Estimates, from a fitted model

# ML-estimated E_g [electron volts]; ML-estimated high-frequency dielectric constant; ML-estimated Vickers hardness [GPa]; ML-estimated heat conductivity [W/(m K)]
Cs0.0055MgK0.1045H0.15O2.05: 4.78, 2.64, 6.2, 4.0
Rb0.2Cs0.8FeCl4: 2.36, 3.10, 0.96, 1.1
W3Cl4O7: 3.10, 4.22, 3.06, 3.0
Cr0.6365Pt0.0335Se2: 0.59, 12.4, 2.22, 2.1
Ba2GeS2Se2: 2.67, 5.2, 1.93, 0.9
Al2GeS4: 2.83, 6.0, 2.29, 1.8
CaTe0.02Se0.98: 4.08, 4.96, 1.98, 7.7
K0.98Na0.02Er2CuSe4 [Cmcm, No. 63]: 1.70, 6.2, 2.28, 1.4
K6V2AlHoO11: 3.35, 2.98, 3.51, 1.3
CuTeSiO6: 3.12, 3.42, 7.8, 6.0
Cd2GeS4: 2.67, 5.4, 2.30, 1.8
Sr3ZnSi2O8: 6.17, 3.03, 6.6, 1.8
Cs0.8Rb0.2Cu2Br3: 3.76, 3.35, 0.90, 0.29
BaTa2P2O11: 4.03, 3.46, 7.1, 2.8
Ga1.85Cu0.06Se2.94: 2.03, 6.7, 3.54, 2.3
TeAuBr7.97I0.03: 1.83, 5.1, 0.57, 0.63
Pb0.134Ge0.536La0.22TiO3: 2.52, 5.6, 7.0, 1.6
La5P2Se9Cl3: 2.25, 6.5, 2.32, 1.0
Ag0.74Ba6Sn6.26S16: 1.67, 6.8, 2.03, 0.64
P2S5: 3.08, 4.79, 0.89, 3.6
CdGeRb2: 0.71, 9.6, 0.85, 0.9
Ti5O8: 0.18, 7.3, 11.2, 4.1
ZrMn2Te2H4S12: 1.83, 6.2, 1.70, 1.1
CuIn0.72Ga0.28Se2 [I-42d, No. 122]: 1.12, 8.0, 2.44, 3.4